## RbYbAs2O7·2H2O (P2_1/c)
ML-r2SCAN meta-GGA results
valence-band hole effective mass: 24 mₑ

## GaIBr (C2/m)
ML-r²SCAN+rVV10 results
valence-band hole effective mass: 1.0 mₑ

## C6H12PN3 (R3m)
ML-r²SCAN+rVV10 results
valence-band hole effective mass: 3 mₑ

## ordered Ba2NbMo0.75W0.25N5 (Cc)
ML-r2SCAN meta-GGA results
valence-band hole effective mass: 6 mₑ

## Mg3InV16O36 (I4)
ML-r²SCAN+U results
valence-band hole effective mass: 17 mₑ

## Te14Mo3W4 (P2_1/c), carriers: holes
ML-HSE06 with spin-orbit coupling where it matters, averaged at 300 K, over all directions results
HSE06 mean hole effective mass mh*: 0.9 mₑ

## C7H6FNS (P-1)
ML-r²SCAN+U results
valence-band hole effective mass: 7 mₑ

## CsY(SO4)2 (R-3)
ML-r2SCAN meta-GGA results
valence-band hole effective mass: 13 mₑ

## RaRuAtO6 (P312)
ML-r2SCAN meta-GGA results
valence-band hole effective mass: 5 mₑ

## LiNa2NiF8 (P2/m)
ML-r²SCAN+U results
valence-band hole effective mass: 10 mₑ

## AgHg3SbO6 (R-3c)
an ML model of a calculation of effective masses (r²SCAN on HSE06's structure, without spin-orbit coupling) results
average hole effective mass: 3.2 mₑ

## ZnInAlS4 (P-1)
ML-r²SCAN+rVV10 results
valence-band hole effective mass: 1.4 mₑ

## C5H12N2S (C2/c)
ML-r²SCAN+rVV10 results
valence-band hole effective mass: 6 mₑ

## K3SnAsS7 (P-1)
ML-r²SCAN+rVV10 results
valence-band hole effective mass: 5 mₑ

## Br14H10Cl4Fe2N8 (P21/c)
ML-r²SCAN+rVV10 results
valence-band hole effective mass: 3.1 mₑ

## NaAlF4 (Pmna)
ML-r²SCAN+rVV10 results
valence-band hole effective mass: 8 mₑ

## Cs3MgCa2Cl9 (R-3)
ML-r²SCAN+U+rVV10 results
valence-band hole effective mass: 5 mₑ

## K4MgF6 (R-3c)
ML-r2SCAN meta-GGA results
valence-band hole effective mass: 29 mₑ

## RbPbSbO4 (P2_1/m)
ML-r2SCAN meta-GGA results
valence-band hole effective mass: 4 mₑ

## Tl4Ir2OCl10 (I4/mmm)
ML-r²SCAN+rVV10 results
valence-band hole effective mass: 2.0 mₑ

## Hg4CdN2Br4 (P2_1)
ML-r²SCAN+rVV10 results
valence-band hole effective mass: 2.3 mₑ

## HgCd2BeTe4 (I-42m)
ML-r²SCAN+rVV10 results
valence-band hole effective mass: 0.5 mₑ

## Ni4V2O9 (P-3c1)
ML-r²SCAN+U results
valence-band hole effective mass: 5 mₑ

## SnGeTe9Pb7 (R-3)
ML-r²SCAN+rVV10 results
valence-band hole effective mass: 0.26 mₑ

## MnCr2TeO8 (Cmmm)
ML-r2SCAN meta-GGA results
valence-band hole effective mass: 4 mₑ

## Cs3Y2In5Te6Se6 (P-1)
ML-r²SCAN+rVV10 results
valence-band hole effective mass: 1.2 mₑ

## Ba11H10As2Se2S2 (P-1)
ML-r²SCAN+rVV10 results
valence-band hole effective mass: 2.6 mₑ

## ordered W0.5Mo0.5BO3 (R-3)
ML-r²SCAN+U results
valence-band hole effective mass: 4 mₑ

## Ra2Na2YScSe6 (P2_1/c)
ML-r2SCAN meta-GGA results
valence-band hole effective mass: 0.8 mₑ

## Lu(NO3)3·6H2O (P-1)
ML-r²SCAN+rVV10 results
valence-band hole effective mass: 33 mₑ

## LaScO2Se (P2_1/m)
ML-r2SCAN meta-GGA results
valence-band hole effective mass: 0.9 mₑ

## LaAgSnTe3 (P21/m)
ML-r²SCAN+rVV10, without spin-orbit coupling, averaged at 300 K, over all directions results
average hole effective mass: 0.6 mₑ